Machine-learned estimates follow: all values approximate what the named method would give, and none is a calculation or measurement. Some random noise has been added.

Entry for a single NC2V defect in germanium (Ge): ML-estimated HSE06 hybrid DFT total binding energy (energy released on assembling the neutral cluster from isolated neutral defects) = 1.59 eV.
In the case of the N interstitial in the interfacial region of Nb3Au2 (relaxed from COD 1510447)/germanium(111) (remark: an idealized interface), the interfacial segregation energy (energy at the preferred interface site, taking the semiconductor interior as zero) from ML-estimated r2SCAN meta-GGA is -4.63 eV.
We consider silver(111) deposited over N at a coverage of 1/3 ML on Ti-ended 211 MAX-structured Ti2SC(0001) (remark: not checked against measurements), for which the ML-estimated r2SCAN meta-GGA relaxed separation energy per unit area is about 1.6 J/m².
With the ML-estimated HSE06 hybrid DFT functional, the E_bind (positive if bound) for neutral defects for the complex formed by an interstitial Cu atom and an interstitial vanadium atom in rhombohedral lanthanum aluminum oxide works out to 0.26 eV.
We report the ML-estimated r2SCAN meta-GGA work of separation (relaxed, with the impurity staying on whichever surface gives the lower energy) for lead(111)/rock salt-structured sodium chloride (001) with 1.0e15 atoms/cm² of Cl between film and substrate (remark: not checked against measurements) as 0.0 J/m².
The segregation energy per atom (most stable interface position minus a position inside the semiconductor) that ML-estimated r2SCAN meta-GGA assigns to the Zn_i defect sitting between the nickel monosilicide (MnP type) film and the germanium(111) surface (remark: an idealized interface) is -2.4 eV.
We report the ML-estimated HSE06 hybrid DFT binding energy of the complex (positive means attraction) for neutral defects for Sb on O's site next to Se on O's site in α-quartz SiO2 (P3221) as -0.17 eV.
Modelling the Br-Pd pair (Br$_{P}$–Pd$_{i}$) in zinc blende GaP with ML-estimated HSE06 hybrid DFT, one finds that the association energy for neutral defects (> 0 is attractive) is about 0.69 eV.
For reference, the ML-estimated HSE06 hybrid DFT binding energy (positive if they attract) (between neutral defects) for Zr_W-B_i in 2H-WS2 is 1.6 eV.
For a system consisting of the Sc_{i}–Hf_{i} complex in zinc-blende Si0.5Ge0.5 (ordered alloy), the ML-estimated HSE06 hybrid DFT E_bind for neutral defects (isolated defects minus complex) is 2.00 eV.
The ML-estimated r2SCAN+rVV10 work of separation after relaxation for the titanium nitride (001)/rock salt-structured hafnium carbide (001) boundary decorated with 1.4e15 N atoms per square centimetre (remark: this method has passed no lab check, and failed one on pairs that react) is 1.3 J/m².
ML-estimated HSE06 hybrid DFT puts the binding energy (positive if they attract) (between neutral defects) for the Ni_Hf-N_i associate in o-HfO2 (#29) at 2.3 eV.
Turning to the Mn–F complex (Mn_i–F_As) in GaAs, the ML-estimated HSE06 hybrid DFT E_bind for neutral defects (positive = bound) amounts to about 2.0 eV.
